Estimates from a network trained on simulations for materials that may not exist (not simulated directly)

According to ML-r²SCAN+rVV10, a (112)-oriented surface of GaMg2LiS4 (I-42m) has an ionization potential of 6.17 eV.
According to ML-r²SCAN+rVV10, a (100)-oriented surface of PbTiO3 (PTO) (Amm2) has an ionization potential of 5.61 eV.